crystal  symmetry  case  method  remark  result
diamond (110)–Ta2Co interface  -  -  ML-r2SCAN meta-GGA  -  specific interfacial energy 3.5 J m⁻²
In2ZnO4  Fd-3m, cubic  Br_O  ML-HSE06 hybrid DFT  further charges may be stable  (1+/0) defect level above the top of the valence band 2.9 eV
Al4Pt4Fe16MnTa7  I4/mmm, tetragonal  -  ML-r2SCAN meta-GGA  -  rigidity modulus 109 GPa
Cs8TeW3I5Cl15O4  P-3m1  -  ML-r²SCAN+U  without LO-TO splitting  highest optical phonon frequency at Γ 877 cm^-1
TiCoGdLaO6  P1, triclinic  -  ML-HSE06, on the structure from r²SCAN+U  -  ion-clamped dielectric constant 4.8
RhNi2O4  Fd-3m, cubic  -  ML-r²SCAN+U  -  bulk modulus B_0 199 GPa
tetragonal HgCdTe2 (100) [zincblende (110)] on a tetragonal CuGaS2 (110) substrate  -  -  ML-r²SCAN+rVV10  this method failed a lab check  work of separation (WoS) 0.3 J m⁻²
V2C (110) (ζ-Fe2N structure)/Sr (111) interface  -  -  ML-r²SCAN+rVV10  this method failed a lab check  interfacial cleavage energy 2.0 J m⁻²